Estimates, from a fitted model

For each compound: ML-estimated enthalpy of formation [eV/atom]; ML-estimated volume per atom [Å³]; ML-estimated shear modulus μ [gigapascals]; ML-estimated indentation hardness [GPa]
BiGe, 0.00, 27, 21, 1.16
YbTa2Co4, -0.27, 14.3, 69, 9.0
Mg2H2GeO5, -2.22, 10.5, 39, 5.4
Hg4TeO7 [F-43m, #216], -0.69, 14.5, 24, 2.81
TiAs2, -0.71, 16.8, 79, 6.6
Zn3CBr10, -0.78, 31, 6.0, 0.74
NaCaN [Pnma, #62], -0.54, 16.9, 36, 4.09
Sr2Br2O, -2.77, 27, 16, 1.31
NaSrPW2O10, -2.58, 13.0, 36, 5.3
TiH2Se3, -0.64, 19.0, 12, 1.47
Ga2Pd3, -0.67, 14.5, 47, 5.1
tin sesquioxide, -1.73, 15.9, 29, 4.97
Y3Al11, -0.40, 19.4, 40, 3.99
Cs(LiTe)2, -1.11, 31, 11, 1.01
GeS3 [P21/m], -0.35, 24, 11, 1.24
Hf5Cr24, -0.01, 13.6, 80, 8.1